Machine-learning estimates, not calculations

SrSn(010) (Cmcm)/HfTe3(001) (P2_1/m) | surrogate r2SCAN+rVV10 | work of separation: 0.97 J/m²
PrH2(111) (Fm-3m)/Ta2AlC(0001) (P6_3/mmc) | surrogate r2SCAN+rVV10 | work of separation: 2.64 J/m²
Ca4As2O(001) (I4/mmm)/YOF(0001) (R-3m) | surrogate r2SCAN+rVV10 | work of separation: 0.47 J/m²
Pm-3m Mg3NF3(100) on Pbam PbZrO3(001) | surrogate r2SCAN+rVV10 | work of separation: 2.56 J/m²